Estimated by a model fitted to DFT

A complex of aluminum at a germanium site and lanthanum at a germanium site in rutile GeO2 was studied in ML-HSE06, where its binding energy (attraction positive) for Al_Ge(0) + La_Ge(+1) → Al_Ge–La_Ge(+1) equals 1.11 eV. A nearest-neighbor pair of a Cu interstitial and Cd in place of one Al atom in alpha-Al2O3 (space group R-3c) was studied in ML-predicted HSE06 (remark: shallow levels aren't counted), where its transition level for +2/+1 relative to the VBM equals 1.12 eV. Within estimated HSE06, a single F atom replacing O with the Ba_In substitutional defect as its nearest neighbour in InGaZnO4 (space group P2/m) (an ordered alloy) (remark: shallow levels aren't counted) is found to have a +2/+1 level, VBM-referenced of 0.18 eV. The nearest-neighbour configuration of the Ni interstitial and the Ni interstitial in hafnon, HfSiO4 was studied in estimated HSE06 (remark: shallow levels aren't counted), where its energy of the +2/+1 transition above the valence band top equals 3.07 eV. The O_C-Te_C complex in diamond was studied in estimated HSE06, where its Fermi-level-dependent binding energy at the conduction band's bottom equals 5.81 eV. Within estimated HSE06, the F_i-Fe_i pair in SiGe, ordered as zinc blende (the real alloy is random) (remark: shallow levels aren't counted) is found to have a 0/-1 level below the conduction band minimum of 0.23 eV. Diffusing Ga interstitials, q = +3 in α-quartz SiO2 was studied in surrogate r2SCAN, where its migration barrier equals 0.22 eV. Within estimated HSE06, K in place of one Sc atom paired with interstitial Fe in cubic Sc2O3 (space group Ia-3) is found to have a binding energy (positive if they attract) (K_Sc(-2) + Fe_i(+3) → K_Sc–Fe_i(+1)) of 2.24 eV. Within ML-HSE06, a single Ca atom replacing In with an extra H atom between lattice sites as its nearest neighbour in bixbyite In2O3 is found to have a complex binding energy with E_F at mid-gap of 0.74 eV. Within ML-estimated HSE06, the 1NN complex of an extra Ni atom between lattice sites with an extra H atom between lattice sites in monoclinic HfO2 is found to have a binding energy with pair and constituents neutral of 1.55 eV. Nb on the Si sublattice and one P atom in place of a host N atom on neighbouring sites in β-Si3N4 was studied in ML-predicted HSE06, where its neutral binding energy equals 0.47 eV. The Hf-on-Zn substitution in the first coordination shell of substitutional Ca on the Zn site in zinc-blende ZnSe was studied in ML-estimated HSE06 (remark: shallow levels aren't counted), where its location of ε(+2/+1) above the valence band edge equals 2 eV. Within ML-predicted HSE06, a vacancy on the Ga sublattice as a nearest neighbour of one Mo atom in place of a host Ga atom in wurtzite GaN (space group P63mc) (remark: shallow levels aren't counted) is found to have a ε(+2/+1) − E_V of 0.66 eV. Within surrogate HSE06, Mn at a site normally held by Al as a nearest neighbour of a single Co interstitial in wurtzite AlN is found to have a fixed-charge binding energy (q = +2) of 0.72 eV. Se on As's site next to interstitial As in cubic BAs was studied in ML-HSE06 (remark: shallow levels aren't counted), where its position of the +1/0 level above the VBM equals 0.34 eV. Within ML-predicted r2SCAN, Mg interstitial carrying total charge +2 in ZnTe (zinc-blende) is found to have a migration barrier of 0.75 eV. The Al_Mo-V_S pair in 2H-MoS2 (space group P63/mmc) was studied in ML-predicted HSE06, where its binding energy evaluated at the conduction band's bottom equals -0.34 eV. Within ML-HSE06, one Cr atom in an interstitial position and S on the C sublattice on neighbouring sites in 4H-SiC (space group P63mc) is found to have a neutral binding energy of 1.19 eV. Within surrogate HSE06, vanadium migration by the interstitial mechanism in GaP (space group F-43m) (zinc-blende, charge +2) is found to have a migration barrier of 1.5 eV. Interstitially diffusing Mg [+2] in ZrO2 (tetragonal) was studied in surrogate HSE06, where its migration barrier equals 2.04 eV. Within surrogate HSE06, In on the Mg site paired with a La atom occupying a Mg site in periclase (MgO) (remark: shallow levels aren't counted) is found to have a transition level for +2/+1 relative to the VBM of 5.58 eV. Within estimated HSE06, the Cr_i defect adjacent to S occupying one O site in β-Ga2O3 (space group C2/m) is found to have a neutral binding energy of 0.14 eV. Within estimated HSE06, a nearest-neighbor pair of Zn substituting for W and substitutional Si on the W sublattice in 2H-WS2 (space group P63/mmc) (remark: shallow levels aren't counted) is found to have an energy of the -1/-2 transition below the conduction band bottom of 0.91 eV. Sn on the Sr sublattice as a nearest neighbour of substitutional C on the Ti site in tetragonal SrTiO3 was studied in surrogate HSE06, where its pair binding energy (C_Ti(0) + Sn_Sr(0) → C_Ti–Sn_Sr(0)) equals 0.42 eV.